Machine-learning estimates, not calculations

Formula & Theory & Remark & Work of separation [J/m²] \\
\hline
Pm-3n Mo3Si(111) on P-3m1 PtTe2(0001) & ML-r2SCAN+rVV10 & - & 2.36 \\
Cmcm AgCuS(010) on R-3m RbNdS2(10-11) & ML-r2SCAN+rVV10 & - & 0.51 \\
LaPb$_3$(111) [Pm$\bar{3}$m] on a PrH$_2$(111) [Fm$\bar{3}$m] substrate & ML-r2SCAN+rVV10 & - & 1.13 \\
Al(111) [Fm$\bar{3}$m] on a BAs(100) [F$\bar{4}$3m] substrate & ML-r2SCAN+rVV10 & this method failed a lab check: work of separation & 1.71 \\
KMgF$_3$(110) [Pm$\bar{3}$m] on a BaSnO$_3$(110) [Pm$\bar{3}$m] substrate & ML-r2SCAN+rVV10 & - & 2.25 \\
Os(0001) [P6$_3$/mmc] on a Mg(0001) [P6$_3$/mmc] substrate & ML-r2SCAN+rVV10 & - & 3.13 \\
Ag(100) [Fm$\bar{3}$m] on a Mg$_2$NF(001) [I4$_1$/amd] substrate & ML-r2SCAN+rVV10 & this method failed a lab check: work of separation & 1.22 \\
Cd(0001) [P6$_3$/mmc] on a SiC(110) [F$\bar{4}$3m] substrate & ML-r2SCAN+rVV10 & this method failed a lab check: work of separation & 1.35 \\
TiAl(001) [P4/mmm] on a CsN$_3$(110) [I4/mcm] substrate & ML-r2SCAN+rVV10 & this method failed a lab check: work of separation & 0.3 \\
MnPt(110) [P4/mmm] on a Ti$_2$AlN(0001) [P6$_3$/mmc] substrate & ML-r2SCAN+rVV10 & - & 4.7 \\
R-3m NaScO2(10-14) on C2/m MgV2O6(001) & ML-r2SCAN+rVV10 & - & 1.05 \\
F-43m GaAs(110) on P63mc CdBr2(0001) [4H polytype] & ML-r2SCAN+rVV10 & - & 0.16 \\
Ba(110) on Ca-ended CaZrO3(010) (orthorhombic perovskite structure) & ML-r2SCAN+rVV10 & this method failed a lab check: a work of adhesion's change between two substrates & 0.75 \\
P6/mmm YbSi2(11-21) on Im-3m Nb(110) & ML-r2SCAN+rVV10 & - & 3.44 \\
ZrAl$_3$(001) [I4/mmm] on a Ta(111) [Im$\bar{3}$m] substrate & ML-r2SCAN+rVV10 & - & 3.67 \\
Ti$_3$InN(111) [Pm$\bar{3}$m] on a K$_2$Te(111) [Fm$\bar{3}$m] substrate & ML-r2SCAN+rVV10 & this method failed a lab check: work of separation & 0.8 \\